{"compound": "Sr4PdTi2O10", "space_group": "Cmce", "method": "ML-r2SCAN shifted to the HSE06 gap", "refractive index nc at 589 nm": 2.28}
{"compound": "AlSm4SbS9", "space_group": "Aea2", "method": "ML-r2SCAN shifted to the HSE06 gap", "refractive index nc at 589 nm": 2.75}
{"compound": "La4O5S", "space_group": "Immm", "method": "ML-r2SCAN+rVV10 shifted to the HSE06 gap", "refractive index nc at 589 nm": 2.14}
{"compound": "Al2Te2S", "space_group": "Pmmn", "method": "ML-r2SCAN shifted to the HSE06 gap", "refractive index nc at 589 nm": 2.62}